Estimated by a model fitted to DFT

1. aluminum(III) oxide (Al2O3) (C2/m, no. 12), v_{Al}-mediated Fe_{Al} diffusion, θ-phase, charge state -1: ML-DFT-r2SCAN migration barrier 2.97 eV